ML estimates for materials that may not exist (not simulated directly)

| Formula | Symmetry | Theory | Remark | Result |
|---|---|---|---|---|
| orthorhombic silver metasilicate (001) on rhombohedral yttrium oxyfluoride (0001) | - | ML-r2SCAN+rVV10 | this method failed a lab check | separation work 0.78 J/m² |
| Nb3Pt/c-BN(110) metal-semiconductor junction | - | ML-r2SCAN with HSE06 band edges | this method failed a lab check | n-type SBH 2.98 eV |
| platinum(111) bonded to zirconium carbide (110) (rock salt structure) | - | ML-r2SCAN+rVV10 | this method failed a lab check | ideal work of separation (W_sep) 4.75 J/m² |
| La5Al3Zn2Pt5 intermetallic | #8 | ML-r2SCAN meta-GGA | - | plasma frequency 2.77 eV |